Within ML-r²SCAN+U shifted to the HSE06 gap, CoZnMg14O16 (space group Pmmm, #47) is found to have an onset of direct absorption at 10 per μm of 6.1 eV.
Fr2PoF4Cl2 (space group I4/mmm, #139) was studied in ML-r²SCAN shifted to the HSE06 gap + spin-orbit coupling, where its onset of direct absorption at 10 per μm equals 4.3 eV.
ThVZnF4 (space group Pca2_1, #29) was studied in ML-r²SCAN+U shifted to the HSE06 gap, where its onset of direct absorption at 10 per μm equals 2.2 eV.
Within ML-r²SCAN shifted to the HSE06 gap, K3B6O10Cl (space group R3m) is found to have an onset of direct absorption at 10 per μm of 8.1 eV.
Within ML-r²SCAN shifted to the HSE06 gap + spin-orbit coupling, Sn5Cd2Ge5Te12 (space group C2/m, #12) is found to have an onset of direct absorption at 10 per μm of 1.0 eV.
Within ML-r²SCAN shifted to the HSE06 gap, Mg2GaF7 (space group P42/mnm) is found to have an onset of direct absorption at 10 per μm of 9.5 eV.
Within ML-r²SCAN+rVV10 shifted to the HSE06 gap, AgLaPbSeS2 (space group Cmcm, #63) is found to have an onset of direct absorption at 10 per μm of 3.0 eV.
ZnNaBr3 (space group P-1, #2) was studied in ML-r²SCAN+rVV10 shifted to the HSE06 gap, where its onset of direct absorption at 10 per μm equals 5.6 eV.
Sc2MnS4 (space group Pnma, #62) was studied in ML-r²SCAN shifted to the HSE06 gap, where its onset of direct absorption at 10 per μm equals 3.1 eV.
Within ML-r²SCAN shifted to the HSE06 gap, GaRb2F5 (space group P4/mmm, #123) is found to have an onset of direct absorption at 10 per μm of 9.1 eV.
LiH7S4O16 (space group P1, #1) was studied in ML-r²SCAN+rVV10 shifted to the HSE06 gap, where its onset of direct absorption at 10 per μm equals 9.9 eV.
Within ML-r²SCAN shifted to the HSE06 gap, europium(II) borohydride (space group Pbcn, #60) is found to have an onset of direct absorption at 10 per μm of 3.8 eV.